Surrogate-model predictions

| compound | symmetry | case | functional | result |
|---|---|---|---|---|
| monoclinic HfO2 | - | F replacing an O atom next to Nb on the Hf site | ML-HSE06 | complex binding energy, F_O(+1) + Nb_Hf(+1) → F_O–Nb_Hf(+2) -0.31 eV |
| 4H-SiC | P63mc | Cl on Si's site next to interstitial Li | estimated HSE06 | binding energy (positive if they attract) (Cl_Si(0) + Li_i(+1) → Cl_Si–Li_i(+1)) 1.12 eV |